Estimates, from a fitted model

Columns: ML-estimated atomic volume [Å³ per atom]; ML-estimated bulk modulus [GPa]
ZnH$_2$Cl$_4$ is 21.1, 11.3
Mn3As4H2Pb2O16 is 12.85, 66
Tm2FeCoTe6 is 25.7, 47.7
C$_{14}$Se$_4$F$_3$ is 15.62, 12.2
Rb$_2$Na$_3$Cr$_4$NO$_{17}$ is 15.89, 26.4
NaBCs9N3F5 is 28.1, 19.5
Ga$_2$SiBaSe$_6$ is 26.1, 39.5
CuH$_4$Te$_3$N$_2$Cl$_2$O is 17.23, 19.0
C8H8Hg2O4Se is 11.73, 15.9
Rb3Nb1.2Mo0.8Br9 is 32.5, 13.4
BaClBr is 31.3, 31.6
TlSc(SeO$_4$)$_2$ is 15.31, 36.5
Ga2WSe2O10 (Pnma) is 12.91, 56
Ba$_2$FeO$_3$Br (P4/nmm, No. 129) is 19.18, 61
LiHg$_2$IO$_2$ is 20.2, 42.1
C$_6$H$_{11}$Cl$_5$LaZr is 14.37, 13.1
CsZrMnF7 (P21/m) is 15.93, 42.4
Sr$_{0.88}$K$_{0.12}$O$_2$ is 14.73, 72
ZrNbAs (Pnma, No. 62) is 18.07, 152
Mg$_4$Be$_3$Si$_3$SO$_{12}$ is 11.81, 130
Ba$_3$KPt$_2$O$_9$ is 16.00, 72
Ag$_2$W$_2$Se$_3$O$_{16}$ (P-42$_1$m, No. 113) is 13.90, 48.9
Ce$_3$Co$_2$Al$_2$N$_3$ is 15.24, 134
CsAgTe is 36.7, 21.9
CoH$_6$Cl$_3$O$_3$ is 12.33, 21.9
Cu$_{0.97}$Au$_{0.03}$ is 11.94, 143
(NH$_4$)$_2$PbCl$_6$ (Fm-3m, No. 225) is 15.33, 16.8
Fe$_2$Si$_4$O$_{11}$ is 12.52, 67
Cu$_2$NbInO$_6$ is 11.73, 124
Cs3BSn7Cl20 is 30.3, 13.5
K$_{0.05}$LuNa$_{0.95}$Se$_2$ is 24.8, 43.5
Na$_{0.75}$Li$_{0.25}$FeO$_2$ is 11.23, 111